ML estimates for known or invented materials (not first-principles results)

Formula  Space group  Theory  Remark  Estimated least direct gap [eV]
trigonal Cr1 Nb1 O7 Sc1  #147  ML-r²SCAN+rVV10  -  2.48
ZrCd(BN2)2  R-3m  ML-HSE  -  2.77
monoclinic Ba1 Ca1 In4 S8  #5  ML-HSE  -  3.04
ScOCl  Pmmn  ML-r²SCAN+rVV10  -  4.89
triclinic C4H16B2N2  #2  ML-HSE  -  7.06
Ba2NdMoO6  P-1  ML-r²SCAN+U+rVV10  4f levels left out  1.05
hexagonal Rb1 Sb1 Zn1  #194  ML-HSE  -  1.19
trigonal N4 Po1 Si2  #164  ML-r²SCAN  -  2.06
CuMgF4  C2/c  ML-r²SCAN  -  2.15
trigonal N5 Rb1 Re2  #150  ML-HSEsol  -  1.84
Mg4CrF10  R-3m  ML-HSE  -  3.90
plutonium(III) phosphate monazite  -  ML-HSE  -  3.74
rhombohedral Pd2 Rb1 S3  #166  ML-HSE  -  1.81
trigonal Mg9 N2 Sb2 Si1  #164  ML-r²SCAN+rVV10  -  1.08
Sr6TiSn3PO18  R3  ML-r²SCAN  -  0.64
Cs3Fr2KI6  Cc  ML-r²SCAN+rVV10  -  4.19